Machine-learning estimates, not calculations

At the estimated DFT-HSE06 level, a defect pair of iron in an interstitial position and substitutional silicon on the hafnium site (Feᵢ–Si(Hf)) in ferroelectric orthorhombic hafnium(IV) oxide (remark: shallow levels aren't counted) shows a (0/+) charge transition level above the VBM of 3.71 eV.
According to ML-predicted DFT-HSE06, Srᵢ diffusion in 4H-carborundum (doubly positive) has a migration barrier of 2.42 eV.